Surrogate-model predictions

ML-predicted HSE06 gives the V_N-Co_i pair in 2H-AlN a binding energy of the +3 complex of -0.5 eV.